Estimates, from a fitted model

ML-estimated lattice constant a [ångströms]
Fd-3m ZnCr<sub>0.34</sub>Mg<sub>1.66</sub>O<sub>4</sub> 9.08
P4/mbm La<sub>2</sub>Rh<sub>0.1</sub>Ni<sub>1.57</sub>Cd 9.29
P6/mmm Hf<sub>0.87</sub>Zr<sub>0.13</sub>B<sub>2</sub> 3.151
P312 BaPdSO6 5.685
P6<sub>3</sub>/mmc PbFe<sub>3</sub>Al<sub>2</sub> 5.355
P4/mmm CaCuBa<sub>2</sub>O<sub>4</sub> 4.583
I-4 Cd<sub>2</sub>SiGeAs<sub>4</sub> 5.856
R-3 RhAgF<sub>6</sub> 5.194
P6<sub>3</sub>mc Cr<sub>3</sub>Li<sub>2</sub>Ba<sub>5</sub>O<sub>15</sub> 6.053
R-3 Cs<sub>0.4</sub>K<sub>1.6</sub>SnCd<sub>3</sub>F<sub>12</sub> 7.91
I-42m K2ZnSiO4 7.13
P-3m1 TlYSe<sub>2</sub>O<sub>8</sub> 6.250
P-43n Na4Si3Rh3BrO12 9.12
F-43m Ga<sub>0.95</sub>In<sub>0.05</sub>P 5.641
R-3 IrAgF<sub>6</sub> 5.664
Fd-3m NaZnCsF<sub>6</sub> 7.97